## RhPtSe₄ (C2/m), (131)-oriented surface
ML-r2SCAN+rVV10 results
E_surf: 0.68 J/m²

## Bi₆SiGa₁₀ (R3̄m)
ML-r2SCAN+rVV10 results
formation energy from the elements: 0.10 eV per atom

## Ga₈In₃PdSb₁₂ (P1), (110)-oriented surface
ML-r2SCAN+rVV10 results
E_surf: 0.64 J/m²

## Sr₃SbP (P2₁/c)
ML-r2SCAN+rVV10 results
estimated energy gap: 1.15 eV

## RhSbO4 (I41md)
ML-DFT-r2SCAN results
low-frequency dielectric constant: 11.9

## C₁₃H₁₀N₂O₂ (P1̄)
ML-r2SCAN+rVV10 results
hole effective mass: 7.6 m_e

## Zr₂Si/β-Ga₂O₃ (100) interface
ML-DFT-r2SCAN results
interfacial energy per unit area (γ_int): -2.93 J/m²

## GdTaN2Se (P3m1)
ML-DFT-r2SCAN results
estimated energy gap: 0.85 eV

## Bi₂Ba₄Se (I4mm), evaluated at temperature T = 300 K
ML-r2SCAN+rVV10 results
lattice thermal conductivity κ_pure of isotopically pure material: 0.72 W m-1 K-1

## Bi₂Se₂S (Pnnm), paired Se-on-S and S-on-Se antisites, charge: 0
ML-DFT-r2SCAN results
formation energy of a close antisite pair: 0.16 eV

## ZrScAgS₄ (Cmm2)
ML-DFT-r2SCAN results
formation energy from the elements: -1.57 eV per atom

## crystalline Mg3Mo on amorphous ZrO2 with 4.5 O/nm² between them
ML-DFT-r2SCAN results
remark: a learned potential made the glass; this method failed a lab check
effective metal work function: 3.49 eV

## Sn₃Zn₃Tl₂Rb₆I₂₀ (P2₁/c)
ML-r2SCAN and r2SCAN+rVV10 results
electronic contribution to the dielectric constant: 4.40

## Sc (Im-3m), dilute Pd solute
ML-DFT-r2SCAN results
solution energy relative to the elemental solute: -1.41 eV

## barium copper sulfur fluoride (BaCuSF) (P4/nmm), lanthanum-for-barium substitution (La_Ba), Δμ at the growth limit of lowest defect ΔHf
ML-r2SCAN with HSE06 band edges results
remark: further charges may be stable
formation energy with the Fermi level at midgap: 0.93 eV

## NbSr₆O₈ (Fm3̄m)
ML-DFT-r2SCAN results
modulus of rigidity: 55 GPa